TbFeIn (P-62m), (11-21) facet by ML-RPBE → H adsorption energy (RPBE) -0.75 eV
LaPd$_{7}$As$_{2}$ (I4/mmm) by ML-DFT (r2SCAN) → heat of formation -0.57 eV atom⁻¹
PbY$_{3}$ on ZrO$_{2}$ by ML-DFT (r2SCAN) (remark: a learned potential made the glass; this method failed a lab check) → EWF 3.55 eV
52.8HfO$_{2}$–43.5TiO$_{2}$–3.6Nb$_{2}$O$_{5}$ glass (mol%) by ML-r2SCAN with HSE06's shift (remark: a learned potential made the glass; this method failed a lab check) → predicted Tauc gap 4.20 eV